Predictions of a model fitted to DFT for possibly hypothetical materials (not calculations).

Q: What does ML-r2SCAN+rVV10 give for Fm-3m CaO(100) on P-3m1 Sm2O2S(01-11) (remark: this method failed a lab check)?
A: The ideal work of separation (W_sep) is 0.8 J m⁻².

Task: estimate the ML-r²SCAN result for In2LiSi2N5 (#36).
Answer: bulk modulus K 156 GPa